ML-r2SCAN+rVV10 gives melt-quenched amorphous Si<sub>0.5</sub>B<sub>0.29</sub>Mg<sub>0.21</sub>O<sub>1.645</sub> (remark: a learned potential made the glass) a Young's modulus of 61 GPa.

ML-r2SCAN+rVV10 gives melt-quenched amorphous Ge<sub>0.52</sub>Nb<sub>0.48</sub>O<sub>2.24</sub> (remark: a learned potential made the glass) a Young's modulus of 54 GPa.

ML-r2SCAN+rVV10 gives melt-quenched amorphous Ga<sub>0.43</sub>Si<sub>0.4</sub>Mg<sub>0.17</sub>O<sub>1.615</sub> (remark: a learned potential made the glass) a Young's modulus of 87 GPa.

ML-r2SCAN+rVV10 predicts that melt-quenched amorphous AlZrO<sub>x</sub>N<sub>y</sub> (Al:Zr = 71:29, O:N = 65:35) (remark: a learned potential made the glass) has a Young's modulus of 165 GPa.